Estimates, from a fitted model

Table. ML-estimated Debye temperature Θ_D [kelvin].
Y6Te2Rh = 220
strontium yttrium zinc oxide (SrY2ZnO5) [Immm, no. 71] = 460
Re0.9Mo0.1 = 380
RbP4Cr7O24 = 500
CePt6 intermetallic = 260
Lu0.31Ce0.69V6Au6 intermetallic = 260
platinum bromide (PtBr) = 130
Zr0.71Ti0.29Zn2 intermetallic = 340
LaGe0.3Si0.7BO5 = 550
La(GaSi)2 = 330
RbBiCl3NO3 = 160
Ti3V2Ge6 [Pmmn] = 430
Mg3Cu intermetallic = 370
yttrium cobalt silicide (Y2CoSi8) = 500
V2BiS6 = 250
europium barium titanium arsenide (Eu0.01Ba3.99TiAs4) = 200
europium silicide (EuSi13) = 470
KYbIn intermetallic = 140
BaPd2Sb2Ti = 210
KLa4ZrS4N3 = 280
Se2Cr [Pa-3] = 280
CaTe2Yb2 = 180
Ba2GdCo4AgGe5 = 280
LaFeP0.3V0.7O0.85 = 340
aluminum oxide (Al3O4) = 1000
NbNi2Si = 300
Zr1.74Ni2Sn1.26 intermetallic = 350
aluminum sulfide (AlS2) = 390
tantalum carbide (Ta2C3) = 620
barium indium oxide (BaInO3) = 360
Ge2Sn5 [P4/mbm] = 230
TbZnCu4 intermetallic [F-43m, no. 216] = 300